Estimated by a model fitted to DFT

estimated HSE06 gives diffusing Re interstitials in charge state +2 in C (diamond-cubic) an energy barrier for diffusion (excluding formation) of 3.13 eV.